Estimated by a model fitted to DFT

{"compound": "cubic Ir (100) deposited on orthorhombic Ru2Si (100)", "method": "estimated r2SCAN+rVV10", "work of separation [J m⁻²]": 5.71}
{"compound": "I4/mmm WSi2(001) on Pm-3m LaPb3(100)", "method": "estimated r2SCAN+rVV10", "work of separation [J m⁻²]": 2.22}
{"compound": "3C-Ag (100) deposited on tetragonal Y2BiO2 (101)", "method": "estimated r2SCAN+rVV10", "work of separation [J m⁻²]": 1.04}
{"compound": "rutile-type RuO2 (100) deposited on CrB-type TaB (001)", "method": "estimated r2SCAN+rVV10", "work of separation [J m⁻²]": 4.15}
{"compound": "face-centered cubic Al (110) deposited on rhombohedral Ge4As2Te7 (0001)", "method": "estimated r2SCAN+rVV10", "remark": "this method failed a lab check: work of separation", "work of separation [J m⁻²]": 0.61}
{"compound": "L12-ordered CuAu3 (100) deposited on orthorhombic Pb2OClF (010)", "method": "estimated r2SCAN+rVV10", "remark": "this method failed a lab check: work of separation", "work of separation [J m⁻²]": 0.71}
{"compound": "R-3m Bi(01-15) on R-3m Sb(0001)", "method": "estimated r2SCAN+rVV10", "work of separation [J m⁻²]": 0.35}
{"compound": "Sr (111)/WSi2 (101) interface", "method": "estimated r2SCAN+rVV10", "remark": "this method has passed no lab check, and failed one on pairs that react", "work of separation [J m⁻²]": 2.23}
{"compound": "rhombohedral NiCl2 (0001) deposited on tetragonal GeO2 (100)", "method": "estimated r2SCAN+rVV10", "work of separation [J m⁻²]": 0.23}
{"compound": "orthorhombic SrCaSi (100) deposited on α-CaF2 (111)", "method": "estimated r2SCAN+rVV10", "work of separation [J m⁻²]": 0.43}
{"compound": "P6/mmm CoSn(0001) on P-3m1 ZrTe2(0001)", "method": "estimated r2SCAN+rVV10", "work of separation [J m⁻²]": 1}
{"compound": "Im-3m Cs(110) on Pa-3 PdAs2(100)", "method": "estimated r2SCAN+rVV10", "work of separation [J m⁻²]": 1.11}
{"compound": "orthorhombic Pd2B (010) deposited on ζ-Fe2N-type W2C (101)", "method": "estimated r2SCAN+rVV10", "work of separation [J m⁻²]": 3.47}
{"compound": "P42/n Zr3Si(110) on F-43m AlAs(110)", "method": "estimated r2SCAN+rVV10", "remark": "this method failed a lab check: work of separation", "work of separation [J m⁻²]": 2.63}
{"compound": "orthorhombic PdSi (101) deposited on tetragonal Ni2B (101)", "method": "estimated r2SCAN+rVV10", "work of separation [J m⁻²]": 3.55}
{"compound": "cubic HfC (100) deposited on rhombohedral NiS (11-20)", "method": "estimated r2SCAN+rVV10", "work of separation [J m⁻²]": 1.9}
{"compound": "tetragonal NiSi3P4 (102) deposited on β-TeO3 (01-12)", "method": "estimated r2SCAN+rVV10", "work of separation [J m⁻²]": 2.97}
{"compound": "Pm-3m SrHg(110) on Im-3m Mo(110)", "method": "estimated r2SCAN+rVV10", "work of separation [J m⁻²]": 2.3}
{"compound": "C49 HfGe2 (001) deposited on hexagonal Cr2AlC (0001)", "method": "estimated r2SCAN+rVV10", "work of separation [J m⁻²]": 4.14}
{"compound": "cubic Ta3Al2C (110) deposited on pyrochlore Gd2Sn2O7 (110)", "method": "estimated r2SCAN+rVV10", "remark": "this method failed a lab check: work of separation", "work of separation [J m⁻²]": 2.06}
{"compound": "face-centered cubic Ac (111) deposited on orthorhombic Cu3Ge (100)", "method": "estimated r2SCAN+rVV10", "work of separation [J m⁻²]": 2.47}
{"compound": "γ-Ni (100) deposited on rhombohedral Al2O3 (11-23)", "method": "estimated r2SCAN+rVV10", "remark": "this method failed a lab check: work of separation", "work of separation [J m⁻²]": 1.75}
{"compound": "I4/mcm Ba3TiS5(001) on Pca21 PtGeSe(010)", "method": "estimated r2SCAN+rVV10", "work of separation [J m⁻²]": 0.83}
{"compound": "tetragonal Cu2ZnGeSe4 (101) deposited on tetragonal ZnGeP2 (101)", "method": "estimated r2SCAN+rVV10", "work of separation [J m⁻²]": 0.94}
{"compound": "cubic TaC (100) deposited on cubic TiIr3 (110)", "method": "estimated r2SCAN+rVV10", "work of separation [J m⁻²]": 3.57}
{"compound": "cubic HfPdSn (110) deposited on t-ZrO2 (001)", "method": "estimated r2SCAN+rVV10", "work of separation [J m⁻²]": 1.72}
{"compound": "tetragonal Hf2Si (101) deposited on wurtz-stannite Cu2MgSiSe4 (010)", "method": "estimated r2SCAN+rVV10", "remark": "this method failed a lab check: work of separation", "work of separation [J m⁻²]": 1.94}
{"compound": "I-42d CuInSe2(101) on P-3m1 MgBr2(0001)", "method": "estimated r2SCAN+rVV10", "work of separation [J m⁻²]": 0.16}
{"compound": "tetragonal TiAl (001) deposited on rhombohedral Sr3P2O8 (01-12)", "method": "estimated r2SCAN+rVV10", "remark": "this method failed a lab check: work of separation", "work of separation [J m⁻²]": 1.11}
{"compound": "monoclinic MoTe2 (001) deposited on NaCl-type NaI (110)", "method": "estimated r2SCAN+rVV10", "remark": "this method failed a lab check: work of separation", "work of separation [J m⁻²]": 0.22}
{"compound": "hexagonal CaIn2P2 (0001) deposited on cubic GaAs (111)B", "method": "estimated r2SCAN+rVV10", "work of separation [J m⁻²]": 1.65}
{"compound": "cubic VH2 (110) deposited on monoclinic HgCdO2 (100)", "method": "estimated r2SCAN+rVV10", "remark": "this method failed a lab check: work of separation", "work of separation [J m⁻²]": 1.93}